Surrogate-model predictions for possibly hypothetical materials (not calculations).

| compound | theory | remark | result |
|---|---|---|---|
| amorphous Si71Li29 oxynitride with 25% N | ML-r²SCAN+rVV10 | a learned potential made the glass | formation energy relative to the pure elements -2.37 eV per atom |
| film of CuPd(110) on orthorhombic perovskite-structured CaSnO3(001) | ML-r²SCAN+rVV10 | this method failed a lab check | W_sep 1.55 J m⁻² |